Machine-learning estimates (not calculations).

Within ML-DFT (r2SCAN), an Y2Ti3Si4(11-3) slab [P2_1/c] is found to have a work function of 3.57 eV.
Within ML-DFT (r2SCAN), a KBaAl2(011) slab [Pmm2] is found to have a work function of 2.12 eV.
The (10-10) surface of W2FeB6 [P63/mmc] was studied in ML-DFT (r2SCAN), where its work function equals 4.77 eV.
Within ML-DFT (r2SCAN), a PtTi4Se8(31-2) slab [C2/m] is found to have a work function of 5.14 eV.
a ScCr2Bi(101) slab [I-4] was studied in ML-DFT (r2SCAN), where its work function equals 3.74 eV.
Within ML-DFT (r2SCAN), a Ta3Ge2(111) slab [P4/mbm] is found to have a work function of 4.46 eV.
an AsCo3C(310) slab [Pm-3m] was studied in ML-DFT (r2SCAN), where its work function equals 4.73 eV.
a PdHg(110) slab [P4/n] was studied in ML-DFT (r2SCAN), where its work function equals 4.44 eV.